Rough figures, taken from calculations and perturbed at random

C on O's site next to Si on Hf's site in monoclinic HfO2 was studied in approximate HSE06, where its +2/-2 level, VBM-referenced equals 2.85 eV.